Crystal & Space group & Case & Theory & Remark & Result \\
\hline
triclinic CaMg$_{5}$Ta$_{2}$O$_{2}$N$_{6}$ & P1, no. 1 & - & ML-r2SCAN & - & longitudinal elastic wave velocity (v$_{l}$) 7.3 km/s \\
tetragonal Ge$_{5}$ZnSn$_{4}$ & P4/mmm, no. 123 & - & ML-r2SCAN & - & DFT+SOC formation energy 0.2 eV/atom \\
triclinic Nd$_{2}$Cu(SO$_{4}$)$_{2}$(TeO$_{3}$)$_{2}$ & P-1, no. 2 & - & ML-r²SCAN shifted to the HSE06 gap & - & lowest photon energy with direct absorption coefficient α$_{dir}$ ≥ 10 μm⁻¹ 5.8 eV \\
monoclinic Zn$_{2}$SSe & Cm, no. 8 & $\mathrm{Se_{Zn}}$ defect, in the growth that favours it most & ML-r²SCAN+rVV10 with HSE06 band edges & further charges may be stable & ΔE$_{f}$(q = -1) with the Fermi energy at the VBM 4.1 eV \\
tetragonal Zr$_{3}$Pd$_{4}$As$_{4}$ & I-42m, no. 121 & - & ML-r2SCAN & - & elastic modulus c$_{12}$ 107 GPa \\
hexagonal RuCo$_{6}$Se$_{4}$ & P-6m2, no. 187 & - & ML-r2SCAN & - & ρ × λ (best axis) 27 ×10⁻¹⁶ Ω m² \\
monoclinic Cs$_{5}$CuRuPtS$_{3}$ & P2, no. 3 & - & ML-HSE06 & - & density 4.8 g/cm3 \\
cubic GdPd$_{4}$Cd & F-43m, no. 216 & - & ML-r2SCAN & - & maximum atomic magnetic moment μ$_{max}$ 7 Bohr magnetons \\